# Learned estimates of DFT results for materials that may not exist

orthorhombic Ba2SrGa2 [Immm, No. 71] by ML-DFT (r2SCAN) -> E_form -0.3 eV/atom
orthorhombic GdIrSi (101) [Pnma, No. 62] by ML-DFT (r2SCAN) -> r2SCAN-calculated adsorption energy E_ads for CH3 0.1 eV
Sb(0001) on top of SrF2(111) (fluorite structure) by ML-r2SCAN+rVV10 with HSE06 band edges -> Schottky barrier height for electrons 4.1 eV
orthorhombic Sc2P3Ir3O16 [P21212, No. 18] by ML-r2SCAN+U (remark: without LO-TO splitting) -> top zone-centre optical mode 1113 cm-1
orthorhombic BaCu2Ga5 [Immm, No. 71] by ML-DFT (r2SCAN) -> predicted band gap 0.0 eV
Zr3Pd3Ga2Al [Amm2] by ML-DFT (r2SCAN) -> E_form -0.8 eV/atom
Ti2ScNiRh2Si2 [P-4m2] by ML-DFT (r2SCAN) -> shear modulus μ 51 GPa
monoclinic CaP2O6 [Cc, No. 9], substitutional N on the O site by ML-DD-RSH-CAM (remark: further charges may be stable) -> (1-/0) defect level above the top of the valence band 4.6 eV
AgMg(110) on top of SrF2(110) (fluorite structure) by ML-r2SCAN+rVV10 (remark: this method failed a lab check) -> interface separation energy 0.6 J m⁻²
monoclinic Ti3CO3 [C2/m, No. 12] by ML-r2SCAN+rVV10 -> incompressibility 204 GPa
trigonal Y2O2S [P-3m1, No. 164], substitutional Br on the O site by ML-hybrid DFT (HSE06) (remark: further charges may be stable) -> (0/1+) defect level above the top of the valence band 3.8 eV
triclinic Ba6CuRu2O12 [P-1, No. 2] by ML-DFT (r2SCAN) -> mh* 10 m_0